Machine-learning estimates, not calculations

| formula | symmetry | system | theory | result |
|---|---|---|---|---|
| quartz (silicon(IV) oxide) | P3_221, #154 | Ba_Si–Ga_Si | ML-predicted HSE06 hybrid DFT | pair binding energy ((Ba_Si–Ga_Si)′′ from Ba_Si′ + Ga_Si′, positive if bound) -0.12 eV |
| diamond-cubic Ge | Fd-3m | Sn on Ge's site next to interstitial F | ML-HSE06 hybrid DFT | pair binding energy (neutral pair from neutral constituents, positive if bound) -0.01 eV |
| β-trisilicon tetranitride | P6_3/m, #176 | Sc_Si–Si_N | ML-predicted HSE06 hybrid DFT | pair binding energy ((Sc_Si–Si_N)^• from Sc_Si^× + Si_N^•, positive if bound) 2.1 eV |
| cubic boron nitride | - | F_N–Fe_i | estimated HSE06 hybrid DFT | pair binding energy ((F_N–Fe_i)^••• from F_N^•• + Fe_i^•, positive if bound) -1.53 eV |
| hexagonal lanthanum(III) oxide | - | C_La–Cl_i | estimated HSE06 hybrid DFT | pair binding energy (Fermi level at the conduction band minimum, positive if bound) 0.55 eV |
| bixbyite In2O3 | Ia-3 | As on In's site next to interstitial F | ML-predicted HSE06 hybrid DFT | pair binding energy ((As_In–F_i)′ from As_In^× + F_i′, positive if bound) 0.44 eV |
| cubic boron monoarsenide | F-43m, #216 | Si_B–Sr_B | surrogate HSE06 hybrid DFT | pair binding energy (neutral pair from neutral constituents, positive if bound) 1.46 eV |
| alpha-quartz germanium oxide | - | Be_Ge–In_Ge | estimated HSE06 hybrid DFT | pair binding energy (neutral pair from neutral constituents, positive if bound) 1.5 eV |
| zinc-blende SiGe | - | S_Ge–Fe_i, an ordered alloy | surrogate HSE06 hybrid DFT | pair binding energy ((S_Ge–Fe_i)^× from S_Ge^× + Fe_i^×, positive if bound) 0.69 eV |
| diamond (carbon) | - | complex of a substitutional N atom and a substitutional vanadium atom | estimated HSE06 hybrid DFT | pair binding energy (neutral pair from neutral constituents, positive if bound) 3.2 eV |
| wurtzite GaN | P63mc | Re on Ga's site next to Zn on Ga's site | ML-estimated HSE06 hybrid DFT | pair binding energy ((Re_Ga–Zn_Ga)^• from Re_Ga^•• + Zn_Ga′, positive if bound) 1.06 eV |
| cubic yttrium(III) oxide | Ia-3, #206 | Zn_Y–Va_O | estimated HSE06 hybrid DFT | pair binding energy (Fermi level in the middle of the gap, positive if bound) 1.64 eV |
| m-hafnium dioxide | - | Va_O–Be_i | estimated HSE06 hybrid DFT | pair binding energy (neutral pair from neutral constituents, positive if bound) 1.1 eV |
| α-aluminium oxide | - | B_Al–Va_O | ML-predicted HSE06 hybrid DFT | pair binding energy (Fermi level in the middle of the gap, positive if bound) 0.82 eV |
| zinc-blende gallium(III) antimonide | - | W_Ga–Zn_Ga | surrogate HSE06 hybrid DFT | pair binding energy (neutral pair from neutral constituents, positive if bound) 0.76 eV |
| 2H-MoS2 | P63/mmc | interstitial H next to interstitial Mn | surrogate HSE06 hybrid DFT | pair binding energy ((H_i–Mn_i)^• from H_i^× + Mn_i^•, positive if bound) 1.48 eV |
| indium gallium zinc oxide | P2/m, #10 | Se_O–W_In, an ordered alloy | ML-HSE06 hybrid DFT | pair binding energy ((Se_O–W_In)^•• from Se_O^× + W_In^••, positive if bound) 0.13 eV |
| zinc-blende AlAs | F-43m | Sr on Al's site next to interstitial Al | ML-HSE06 hybrid DFT | pair binding energy ((Sr_Al–Al_i)^•• from Sr_Al′ + Al_i^•••, positive if bound) 1.79 eV |
| HfZrO4 | Pc | W on Hf's site next to a vacancy of Zr, an ordered alloy | ML-HSE06 hybrid DFT | pair binding energy ((W_Hf–Va_Zr)′′ from W_Hf^•• + Va_Zr′′′′, positive if bound) 1.95 eV |
| monoclinic zirconium oxide | P2_1/c, #14 | Al_Zr–Va_Zr | surrogate HSE06 hybrid DFT | pair binding energy (Fermi level at the conduction band minimum, positive if bound) 0.08 eV |
| B1 magnesium monoxide | - | Al_Mg–Te_O | ML-estimated HSE06 hybrid DFT | pair binding energy ((Al_Mg–Te_O)^•• from Al_Mg^• + Te_O^•, positive if bound) -0.05 eV |
| 4H-SiC | P63mc | Be on C's site next to interstitial F | estimated HSE06 hybrid DFT | pair binding energy ((Be_C–F_i)^× from Be_C′ + F_i^•, positive if bound) 3.02 eV |
| zirconium(IV) silicate | I4_1/amd, #141 | Mn_i–Na_i | estimated HSE06 hybrid DFT | pair binding energy (neutral pair from neutral constituents, positive if bound) 1.4 eV |
| zinc-blende indium monophosphide | F-43m, #216 | K_In–H_i | ML-HSE06 hybrid DFT | pair binding energy ((K_In–H_i)^× from K_In′ + H_i^•, positive if bound) 1.11 eV |
| monoclinic gallia | - | As_O–Sn_Ga | surrogate HSE06 hybrid DFT | pair binding energy ((As_O–Sn_Ga)^× from As_O′ + Sn_Ga^•, positive if bound) 0.6 eV |
| ZB gallium monoarsenide | - | Ba_Ga–Zn_Ga | ML-estimated HSE06 hybrid DFT | pair binding energy (Fermi level at the conduction band minimum, positive if bound) -0.19 eV |
| wurtzite aluminium nitride | - | Si_Al–Zn_Al | ML-estimated HSE06 hybrid DFT | pair binding energy (neutral pair from neutral constituents, positive if bound) 5.34 eV |
| hafnon (hafnium(IV) silicate) | - | Mg_Si–Si_Hf | ML-HSE06 hybrid DFT | pair binding energy ((Mg_Si–Si_Hf)^× from Mg_Si^× + Si_Hf^×, positive if bound) 1.58 eV |
| cuprite dicopper oxide | - | Ga_Cu–Fe_i | estimated HSE06 hybrid DFT | pair binding energy ((Ga_Cu–Fe_i)^•• from Ga_Cu^• + Fe_i^•, positive if bound) -0.28 eV |
| rutile titanium(IV) oxide | P4_2/mnm, #136 | F_O–C_i | ML-predicted HSE06 hybrid DFT | pair binding energy (neutral pair from neutral constituents, positive if bound) 0.4 eV |
| wurtzite ZnO | P63mc | C on Zn's site next to interstitial O | surrogate HSE06 hybrid DFT | pair binding energy ((C_Zn–O_i)^•• from C_Zn^•• + O_i^×, positive if bound) 1.14 eV |
| wurtzite beryllium monoxide | P6_3mc, #186 | C_O–Nb_Be | ML-HSE06 hybrid DFT | pair binding energy (neutral pair from neutral constituents, positive if bound) 6.14 eV |